ML-r2SCAN gives Ca2SrF6 in P-1 a predicted E_g^dir (with SOC) of 7.71 eV.

ML-r2SCAN+rVV10 gives Rb2Au2P2Se6 in C2/m a predicted E_g^dir (with SOC) of 1.39 eV.

ML-r2SCAN gives TaFeRuAl in F-43m a predicted E_g^dir (with SOC) of 0.45 eV.

ML-r2SCAN predicts that AcB2O4Cl in P-1 has a predicted E_g^dir (with SOC) of 5.94 eV.